amorphous Hf0.46Zr0.28Si0.13Al0.13O1.93 was studied in ML-r2SCAN+rVV10 (remark: a learned potential made the glass), where its formation energy E_f equals -3.54 eV per atom.

Within ML-r2SCAN+rVV10, amorphous magnesium silicon oxynitride (Si/(Mg+Si) = 0.44, N/(N+O) = 0.16) (remark: a learned potential made the glass) is found to have a formation energy E_f of -2.68 eV per atom.

Within ML-r2SCAN+rVV10, amorphous Zr0.75Ca0.14W0.11O1.97 (remark: a learned potential made the glass) is found to have a formation energy E_f of -3.44 eV per atom.

amorphous Hf0.45Mg0.29Ti0.21Si0.05O1.71 was studied in ML-r2SCAN+rVV10 (remark: a learned potential made the glass), where its formation energy E_f equals -3.44 eV per atom.

Within ML-r2SCAN+rVV10, amorphous Si85Al15 oxynitride with 28% N (remark: a learned potential made the glass) is found to have a formation energy E_f of -2.37 eV per atom.

Fe0.72C0.21Co0.07 glass was studied in ML-r²SCAN (remark: a learned potential made the glass), where its formation energy E_f equals 0.19 eV per atom.

Within ML-r2SCAN+rVV10, amorphous B65Zn28W7 oxide (remark: a learned potential made the glass) is found to have a formation energy E_f of -2.27 eV per atom.

Within ML-r2SCAN+rVV10, amorphous As37Se37S26 (remark: a learned potential made the glass) is found to have a formation energy E_f of -0.03 eV per atom.

Within ML-r2SCAN+rVV10, amorphous aluminum silicon zirconium oxynitride (Si/(Al+Si+Zr) = 0.4, Zr/(Al+Si+Zr) = 0.18, N/(N+O) = 0.43) (remark: a learned potential made the glass) is found to have a formation energy E_f of -2.31 eV per atom.

Within ML-r2SCAN+rVV10, amorphous Zn0.59Sn0.25Al0.16O1.33 (remark: a learned potential made the glass) is found to have a formation energy E_f of -1.90 eV per atom.

amorphous Te0.49Se0.43Sb0.08 was studied in ML-r2SCAN+rVV10 (remark: a learned potential made the glass), where its formation energy E_f equals 0.06 eV per atom.

amorphous Ge0.34Zn0.33Si0.25In0.08O1.63 was studied in ML-r2SCAN+rVV10 (remark: a learned potential made the glass), where its formation energy E_f equals -2.04 eV per atom.

Within ML-r2SCAN+rVV10, amorphous P69Hf16Y15 oxide (remark: a learned potential made the glass) is found to have a formation energy E_f of -2.82 eV per atom.

Within ML-r2SCAN+rVV10, amorphous Hf0.46Zr0.34Si0.13Ti0.07Ox (remark: a learned potential made the glass) is found to have a formation energy E_f of -3.57 eV per atom.

amorphous silicon zirconium oxynitride (Zr/(Si+Zr) = 0.13, N/(N+O) = 0.38) was studied in ML-r2SCAN+rVV10 (remark: a learned potential made the glass), where its formation energy E_f equals -2.22 eV per atom.

Within ML-r2SCAN+rVV10, amorphous B0.91Si0.09O1.54 (remark: a learned potential made the glass) is found to have a formation energy E_f of -2.59 eV per atom.

Within ML-r²SCAN, Al0.69Ti0.31 glass (remark: a learned potential made the glass) is found to have a formation energy E_f of -0.21 eV per atom.

amorphous Se0.61S0.22As0.17 was studied in ML-r2SCAN+rVV10 (remark: a learned potential made the glass), where its formation energy E_f equals 0.05 eV per atom.

Within ML-r2SCAN+rVV10, amorphous Ta0.62Al0.23Bi0.15O2.12 (remark: a learned potential made the glass) is found to have a formation energy E_f of -2.88 eV per atom.

Within ML-r2SCAN+rVV10, amorphous barium zirconium oxynitride (Zr/(Ba+Zr) = 0.27, N/(N+O) = 0.7) (remark: a learned potential made the glass) is found to have a formation energy E_f of -1.77 eV per atom.

Within ML-r2SCAN+rVV10, amorphous silicon aluminum lanthanum oxynitride (Al/(Si+Al+La) = 0.39, La/(Si+Al+La) = 0.13, N/(N+O) = 0.19) (remark: a learned potential made the glass) is found to have a formation energy E_f of -2.77 eV per atom.

Within ML-r2SCAN+rVV10, amorphous Te0.59Se0.29S0.07Ge0.05 (remark: a learned potential made the glass) is found to have a formation energy E_f of 0.08 eV per atom.

amorphous Si0.48Te0.44Mg0.08O1.92 was studied in ML-r2SCAN+rVV10 (remark: a learned potential made the glass), where its formation energy E_f equals -2.10 eV per atom.

amorphous Y0.67Pb0.33O1.34 was studied in ML-r2SCAN+rVV10 (remark: a learned potential made the glass), where its formation energy E_f equals -3.02 eV per atom.

Within ML-r2SCAN+rVV10, amorphous Si92Zr8 oxynitride with 79% N (remark: a learned potential made the glass) is found to have a formation energy E_f of -1.46 eV per atom.

amorphous Zn52S26Zr22 oxide was studied in ML-r2SCAN+rVV10 (remark: a learned potential made the glass), where its formation energy E_f equals -2.31 eV per atom.

Within ML-r2SCAN+rVV10, amorphous Se0.67Mg0.14Zr0.14S0.05 (remark: a learned potential made the glass) is found to have a formation energy E_f of -0.79 eV per atom.

amorphous In71Co17Zn12 oxide was studied in ML-r2SCAN+rVV10 (remark: a learned potential made the glass), where its formation energy E_f equals -1.76 eV per atom.

amorphous Zr50La28Mo22 oxide was studied in ML-r2SCAN+rVV10 (remark: a learned potential made the glass), where its formation energy E_f equals -3.36 eV per atom.

amorphous Ge0.42Si0.38Te0.2 was studied in ML-r2SCAN+rVV10 (remark: a learned potential made the glass), where its formation energy E_f equals 0.15 eV per atom.

amorphous B0.49C0.44N0.07 (mass density 2.720 g cm⁻³) was studied in ML-r2SCAN+rVV10 (remark: a learned potential made the glass), where its formation energy E_f equals 0.24 eV per atom.

Within ML-r2SCAN+rVV10, amorphous Mg0.72B0.24Al0.04O1.14 (remark: a learned potential made the glass) is found to have a formation energy E_f of -2.86 eV per atom.